Surrogate-model predictions for possibly hypothetical materials (not simulated directly).

Crystal; Symmetry; Theory; Energy separation to the next valence band of the same spin [eV]
CsYNiSe3; Cmcm; ML-r2SCAN+rVV10; 0.038
Fr₂Ba₂NpO₆; C2/m; ML-DFT-r2SCAN; 0.755
Ba₂FeSbO₅; Pnma; ML-r2SCAN+rVV10; 0.000
CaCr(PS₄)₂; P4₁22; ML-r2SCAN+U; 0.004
LiPuO₂; P2₁/c; ML-DFT-r2SCAN; 0.005
CuAl₃O₅; P1̄; ML-DFT-r2SCAN; 0.154
CoTcO₄Cl; C2/m; ML-r2SCAN+U; 0.037
Ba₅V₃O₁₂Cl apatite; -; ML-DFT-r2SCAN; 0.000